formula  functional  remark  interfacial work of separation [J/m2]
Al₄CO₄ (010) on top of CsAgO (101)  ML-r2SCAN+rVV10  this method failed a lab check  0.76
Cmc21 K2Se3(100) on Ibam SiSe2(010)  ML-r2SCAN+rVV10  this method failed a lab check  0.15
Ti₂AlC (0001) on top of SrN₂O₆ (111)  ML-r2SCAN+rVV10  this method failed a lab check  6.14
ThRh₃ (110) on top of AlInP₂ (100) [zincblende (110)]  ML-r2SCAN+rVV10  this method failed a lab check  3.58